Rough figures, taken from calculations and perturbed at random

{"formula": "wurtzite GaN", "case": "Al occupying one Ga site next to Fe on the Ga sublattice", "xc": "approximate HSE06", "binding energy (positive if they attract) (Fermi level at the valence band's top) [eV]": -0.09}